Surrogate-model predictions

At the ML-estimated r2SCAN+rVV10 level, cubic NaCl(100)/rhombohedral CdCl₂(0001) shows an interfacial work of separation of 0.17 J/m².
At the ML-estimated r2SCAN+rVV10 level, Fd-3m ZnAl2O4(110) on P-43m Cu3TaSe4(110) shows an interfacial work of separation of 1.17 J/m².